Surrogate-model predictions for materials that may not exist (not first-principles results)

Formula, Symmetry, Theory, Remark, Highest optical phonon frequency at Γ [1/cm]
Ga5O6N, P63mc, ML-r2SCAN+rVV10, without LO-TO splitting, 823
Cu2CdGeS4, I-42m, ML-DFT (r2SCAN), without LO-TO splitting, 379
rhombohedral KYSe2, R-3m, ML-r2SCAN+rVV10, without LO-TO splitting, 204
cubic Ni16In3Ta6CaGe11, Fm-3m, ML-DFT (r2SCAN), without LO-TO splitting, 298
monoclinic Ga2TeSeS, Cc, ML-r2SCAN+rVV10, without LO-TO splitting, 371
orthorhombic yttrium metaborate, Pccm, ML-DFT (r2SCAN), without LO-TO splitting, 1479
cubic Ga6Mo, Fm-3m, ML-DFT (r2SCAN), without LO-TO splitting, 303
rhombohedral sodium carbodiimide, R-3, ML-DFT (r2SCAN), without LO-TO splitting, 2067
triclinic ordered BaMg0.5Zn0.5C2N4, P-1, ML-r2SCANh, without LO-TO splitting, 2185
monoclinic niobium triselenide, P21/m, ML-r2SCAN+rVV10, without LO-TO splitting, 310
trigonal Sn2Rb2Si2O7, P-3m1, ML-DFT (r2SCAN), without LO-TO splitting, 1059
La2MnO4(AsO4), I-4m2, ML-r2SCAN+U, without LO-TO splitting, 866
tetragonal HgIn2Tl2CaF16, P4/mcc, ML-DFT (r2SCAN), without LO-TO splitting, 547
rhombohedral Zn3BeMg4Se2S6, R3m, ML-r2SCAN+rVV10, without LO-TO splitting, 488
Na2CoP4RuO16, P21/m, ML-r2SCANh, without LO-TO splitting, 1211
monoclinic Ga2AlSb3, Cc, ML-r2SCAN+rVV10, without LO-TO splitting, 320
β-thallium indium sulfide, -, ML-r2SCAN+rVV10, without LO-TO splitting, 328
hexagonal Cs2SbH, P-6, ML-DFT (r2SCAN), without LO-TO splitting, 1670
Hf2TiO6, Pbcn, ML-DFT (r2SCAN), without LO-TO splitting, 813
rhombohedral TmAcO3, R-3c, ML-r2SCANh, without LO-TO splitting, 674
CaNi3O4, Pm-3m, ML-DFT (r2SCAN), without LO-TO splitting, 537
orthorhombic Cd3Mn2Ca3K2S10, Pmmn, ML-DFT (r2SCAN), without LO-TO splitting, 368
cubic V4Rh2Zn, Fd-3m, ML-r2SCAN+rVV10, without LO-TO splitting, 311
rhombohedral Sn3Ag4Te8, R-3m, ML-r2SCAN+rVV10, without LO-TO splitting, 167